At the ML-r²SCAN+rVV10 level, TiN (001) on a HfO₂ (110) (polar orthorhombic hafnia structure) substrate (remark: this method failed a lab check) shows an ideal work of separation of 1.57 J m-2. According to ML-r2SCAN, Y3InO6 (R-3) has a static k value of 11.7. According to ML-r²SCAN+rVV10, Sr2HBr2F (Pmn21) has an estimated bandgap of 4.85 eV. At the ML-r2SCAN level, Y₃Pt₂AgIn₃ (P-62m) shows a plasma frequency of 3.87 eV. At the ML-r²SCAN with HSE06's shift level, amorphous germanium zirconium aluminum oxynitride (Zr/(Ge+Zr+Al) = 0.32, Al/(Ge+Zr+Al) = 0.16, N/(N+O) = 0.09) (remark: a learned potential made the glass; this method failed a lab check) shows an estimated Tauc band gap of 4.44 eV. According to ML-r2SCAN, the WB₂/AlN (000-1) metal-semiconductor junction has an interfacial energy of 1.90 J m-2. According to ML-r²SCAN+rVV10, without spin-orbit coupling, averaged at 300 K, over all directions, SrHf(AlO₃)₂ (R-3) has a mean hole effective mass mh* of 2.46 m₀. According to ML-r²SCAN+rVV10 with HSE06 band edges, the ThOTe (001) [P4/nmm]/KCuO₂ (010) [Cmcm] heterointerface has a valence band offset of the film with respect to the substrate of 0.37 eV. At the ML-r²SCAN+rVV10 level, amorphous Hf₀.₆₈Ca₀.₂₆Ti₀.₀₆O₁.₇₄ (remark: a learned potential made the glass) shows a formation energy per atom of -3.65 eV/atom. According to ML-RPBE, the (001) surface of Sc4TaN4 (I4/m) has a hydrogen adsorption energy calculated with the RPBE functional of -0.65 eV. According to ML-r2SCAN, the (100) surface of RbTlO (C2/m) has a valence band maximum below the vacuum level of 3.74 eV. At the ML-r2SCAN level, Al₇Ta₃N₁₂ (P31m) shows a mh of 1.64 m₀. According to ML-r2SCAN, YSc₂Ga₃S₆ (Cc) (remark: without LO-TO splitting) has a highest-frequency Γ mode without LO–TO splitting of 339 cm-1. According to ML-r2SCAN, Cr₃Pd₁₃ (Amm2) has a plasma frequency of 3.23 eV. At the ML-r²SCAN+rVV10 with HSE06 band edges level, the GaP (110) [F-43m]/CuGaSe₂ (101) [I-42d] heterointerface shows a valence band offset of the film with respect to the substrate of -0.17 eV. At the ML-r²SCAN+rVV10 with HSE06 band edges level, the PbF₂ (111) [Fm-3m]/GaAs (100) [F-43m] heterointerface, coincidence cell 4 shows a valence band offset of the film with respect to the substrate of -3.49 eV.